Estimates, from a fitted model

For each compound: ML-estimated band gap [eV]; ML-estimated Youngs modulus [GPa]; ML-estimated mean atomic volume [Å³]; ML-estimated enthalpy of formation ΔH_f [eV per atom]
FeF1.96As0.04 | 5.45 90 12.21 -2.45
WAg1.9Ni0.1F6 | 2.57 31.3 14.63 -2.03
BCs3Nb2Se11 | 1.55 21.4 30.6 -0.85
Cu5MgO6 | 1.30 118 10.42 -1.13
HgLu2Se4 | 1.27 56 26.7 -1.50
MnMoO7P | 2.41 83 13.01 -2.18
O11P2SrTa2 | 4.05 132 13.82 -2.96
Ca3Ge2Sr | 1.10 56 29.4 -0.68
Si0.75Ge0.25Te3As | 0.77 40.1 29.2 -0.11
Ba2Pr0.75Gd0.25InSe5 (Cmc21, #36) | 2.26 55 29.9 -1.84
H10C5Cl0.8Br1.2F2 | 5.95 10.8 11.11 -0.38
Na2Mo2O7 | 3.50 59 14.08 -2.10
Al4PPb2S10Tl | 2.47 42.1 23.6 -0.91
LaEr0.92Yb0.08O3 | 4.72 183 15.04 -3.87
CsLa0.97Bi0.03S2 | 3.45 55 32.5 -2.10
Nd0.05Sm0.95InO3 | 4.20 172 13.64 -2.86
Ga12FeSn3Te22 | 0.97 41.3 31.0 -0.41
Cu3MgO12Zr4 | 2.28 207 11.07 -2.80
GaAgHg2S4 | 1.38 49.8 23.2 -0.41
Fe2O8W3 | 1.10 164 11.21 -1.85
BaS8W6 | 0.61 99 19.56 -0.86
Mg0.08Mn0.92Cu2GeS4 | 2.21 73 19.36 -0.60
As6Ca5Sn2 | 0.71 74 25.7 -0.97
Eu0.8Sr0.2Dy2O4 | 2.90 167 14.79 -3.74
Cs0.97Rb0.03GdMgS3 (Cmcm, #63) | 3.90 46.6 27.6 -1.98
LiPrSe2 | 2.39 64 24.4 -1.90
In1.73Cu0.27Se2.05 | 1.07 45.0 26.7 -0.55
BiGdO8Ta2 | 3.70 173 13.21 -2.91
C2/c C6INCl4 | 2.77 12.3 19.68 0.09
Bi4Cr3GdO12 | 2.08 154 12.81 -2.02
GaKO3 | 3.99 58 15.07 -1.60
MnOSb (P21/c, #14) | 1.09 70 17.88 -1.17